Machine-learning estimates.

* Co1 Mg1 O2 [#166]: ML-r²SCAN+U (remark: without LO-TO splitting) highest zone-center phonon frequency 563 cm-1